# ML estimates for possibly hypothetical materials (not first-principles results)

Crystal, Functional, Valence offset (film less substrate) [eV]
Li2Se(110)/Cu2GeS3(010) heterojunction, ML-r²SCAN+rVV10 with HSE06 band edges, -1.18